Estimates from a network trained on simulations for possibly hypothetical materials

1. Mg0.8Al0.2O1.1 on a GaAs substrate: ML-r²SCAN with hybrid band edges (remark: a learned potential made the glass; this method failed a lab check) Ec(insulator) - Ec(semiconductor) 1.68 eV
2. NaSbO3/Y0.5La0.5ScO3 heterojunction, pseudomorphic on Ba0.5Pb0.5TiO3(001): an ML model of a dielectric-dependent hybrid with spin–orbit coupling (remark: this method failed a lab check) Ev(first layer) - Ev(second layer) -0.72 eV
3. Nb1 Re4 Sc1 [Imm2]: ML-r2SCAN bulk modulus B0 270 GPa
4. CuAl2 contact to CdS (0001): ML-r2SCAN areal energy density of the interface 0.03 J m⁻²
5. Ta (110) on LiF (100): ML-r²SCAN+rVV10 (remark: this method failed a lab check) interfacial work of separation 0.39 J m⁻²
6. Ag2 Cl6 Se1 [R-3]: ML-r²SCAN and r²SCAN+rVV10 static k value 10.3
7. Hg1 Pd3 Se4 [P4_2/m]: ML-r²SCAN+rVV10 enthalpy of formation -0.34 eV atom⁻¹
8. PrP5 [P21/m]: ML-r2SCAN modulus of rigidity (G) 35.8 GPa